Surrogate-model predictions

## AgGaSe2(101) [I-42d]/CdSiAs2(101) [I-42d]
surrogate r2SCAN+rVV10 results
ideal work of separation (W_sep): 0.78 J/m²

## Ti3AlC2(0001) [P63/mmc]/YMg(111) [Pm-3m]
surrogate r2SCAN+rVV10 results
ideal work of separation (W_sep): 2.84 J/m²